Surrogate-model predictions:

We ran ML-r²SCAN on rhombohedral Y3Pd7Ga2 (space group No. 166) and found that its square root of the mean-square Fermi velocity is 4.23 ×10⁵ m/s.